Values estimated by a neural network for real and hypothetical materials (not calculations)

ML-DFT-r2SCAN run on Sr3Ga2ZrO8 (P-3m1) finished: hole effective mass along the c axis = 5 m₀
ML-r2SCAN+rVV10 run on K2Nb4KrClF23 (Pmmn) finished: hole effective mass along the c axis = 31 m₀
ML-DFT-r2SCAN run on BiGaTeO6 (P-31c) finished: hole effective mass along the c axis = 0.5 m₀
ML-DFT-r2SCAN run on CsK2LuV2O8 (P-3m1) finished: hole effective mass along the c axis = 4 m₀
ML-r2SCAN+rVV10 run on Rb2NaNbTe4 (I-42m) finished: hole effective mass along the c axis = 1.0 m₀
ML-DFT-r2SCAN run on SrCaMnS3 (Pnma) finished: hole effective mass along the c axis = 4 m₀
ML-r2SCAN+U run on MnNb2Sb2(TeO4)6 (P21/c) finished: hole effective mass along the c axis = 13 m₀
ML-DFT-r2SCAN run on KGa(NbO3)2 (R-3) finished: hole effective mass along the c axis = 12 m₀
ML-r2SCAN+rVV10 run on Tl4BiAsCl12 (I41/amd) finished: hole effective mass along the c axis = 2.4 m₀
ML-DFT-r2SCAN run on Ca3SiO5 (P63mc) finished: hole effective mass along the c axis = 2.3 m₀
ML-r2SCAN+rVV10 run on AgY3P2Se2 (P-4m2) finished: hole effective mass along the c axis = 1.5 m₀
ML-r2SCAN+U run on MnPtGeO6 (P42nm) finished: hole effective mass along the c axis = 5 m₀
ML-r2SCAN+rVV10 run on CsRb4AsP3 (Fmmm) finished: hole effective mass along the c axis = 2.6 m₀
ML-r2SCAN+U run on GaAsF6 (R-3) finished: hole effective mass along the c axis = 2.0 m₀
ML-r2SCAN+rVV10 run on CsTe (P212121) finished: hole effective mass along the c axis = 2.1 m₀
ML-r2SCAN+rVV10 run on LaAgSbNO6 (P3) finished: hole effective mass along the c axis = 6 m₀